# A fitted model's guesses for possibly hypothetical materials (not calculations)

* interface of CdS with MgS0.5Se0.1875Te0.3125, strained to InP (110): ML-HSE06+SOC (remark: this method failed a lab check) band offset CBM(second layer) − CBM(first layer) 1.32 eV
* Zn0.0625Cd0.9375Se/Si0.5Ge0.5 on GaAs(110): ML-HSE06+SOC (remark: this method failed a lab check) band offset CBM(second layer) − CBM(first layer) 0.43 eV
* interface of MgS with MgS1−xSex (x = 0.0625), strained to InP (001): ML-HSE06+SOC (remark: this method failed a lab check) band offset CBM(second layer) − CBM(first layer) -0.03 eV
* In0.625Al0.375P/Si0.625Ge0.375 on Si0.09375Ge0.90625(001): ML-HSE06+SOC (remark: this method failed a lab check) band offset CBM(second layer) − CBM(first layer) -0.58 eV
* interface of Ge with Si0.5Ge0.4375Sn0.0625, strained to AlAs (001): ML-HSE06+SOC (remark: this method failed a lab check) band offset CBM(second layer) − CBM(first layer) -0.17 eV
* interface of Ge with MgSe, strained to GaAs (001): ML-HSE06+SOC (remark: this method failed a lab check) band offset CBM(second layer) − CBM(first layer) 0.34 eV
* In0.625Ga0.375As/In0.0625Al0.875Ga0.0625As on In0.2325Ga0.7675As(001): ML-HSE06+SOC (remark: this method failed a lab check) band offset CBM(second layer) − CBM(first layer) 0.74 eV
* interface of AlAs with ZnS1−xTex (x = 0.75), strained to GaAs (001): ML-HSE06+SOC (remark: this method failed a lab check) band offset CBM(second layer) − CBM(first layer) 0.28 eV